compound & space group & system & method & remark & result \\
\hline
tetragonal Bi6 Br3 Gd4 O18 Pr3 & P4/mmm, No. 123 & - & ML-r²SCAN & - & vibrational free energy at 298 K 3 meV atom⁻¹ \\
tetragonal P2 Si1 Sr1 & I$\bar{4}$2d, No. 122 & - & ML-r²SCAN & - & m$_e$* in the ab plane 0.46 m₀ \\
tetragonal ordered Ga$_{0.5}$Al$_{0.5}$As & P$\bar{4}$m2, No. 115 & Eu at the Ga position (EuGa) & ML-r2SCAN+rVV10 with HSE06 band edges & further charges may be stable & E$_{CBM}$ - E(-/0) 0.99 eV \\
orthorhombic Ca1 Ga2 Sb1 & Pmn2$_1$, No. 31 & - & ML-r²SCAN & - & ε″ (interband, 1 eV) 26.7 \\